ML-r2SCAN gives monoclinic Ba3 Cr2 Cu6 O24 Sr5 (#8) a D(EF) of 0.337 per eV per atom.

ML-r2SCAN gives rhombohedral Ag1 Co19 Sc3 Y1 Zr1 (#160) a D(EF) of 0.88 per eV per atom.

ML-r2SCAN predicts that hexagonal Er2 Mn12 P7 (#174) has a D(EF) of 0.538 per eV per atom.

ML-r2SCAN predicts that monoclinic Cd1 Cu4 Sm1 V9 (#8) has a D(EF) of 0.80 per eV per atom.